Estimated by a model fitted to DFT

Compound & Case & Theory & Result \\
\hline
hexagonal BN & B_N substitution paired with a gallium atom occupying a boron site & estimated HSE06 & association energy for B_N(-1) + Ga_B(0) → B_N–Ga_B(-1) 0.8 eV \\
germanium & single Lu atom replacing Ge in the first coordination shell of Si substituting for Ge & estimated HSE06 & binding energy (positive if they attract) (Lu_Ge(-1) + Si_Ge(0) → Lu_Ge–Si_Ge(-1)) 0.03 eV \\